Within ML-r²SCAN, MgSr₂TeO₆ (#225) is found to have a mean linear thermal expansion at 300 K of 11 ppm/K. AgIn₂Nb₃TiZr (#99) was studied in ML-r²SCAN, where its mean linear thermal expansion at 300 K equals 9 ppm/K. AuRhLa₄ (#124) was studied in ML-r²SCAN, quasi-harmonic to first order, where its mean linear thermal expansion at 300 K by r2SCAN equals 12 10⁻⁶/K. AlGaMgO₄ (#74) was studied in ML-r²SCAN, where its mean linear thermal expansion at 300 K equals 6 ppm/K.